Surrogate-model predictions

| compound | method | remark | work of separation [J/m2] |
|---|---|---|---|
| Ag (001) on top of V-ended V3Si (111) (A15 structure) | ML-predicted r2SCAN+rVV10 | this method has passed no lab check, and failed one on pairs that react | 2.66 |
| NiSb2 (010)/MoSi2 (101) interface | ML-predicted r2SCAN+rVV10 | - | 1.78 |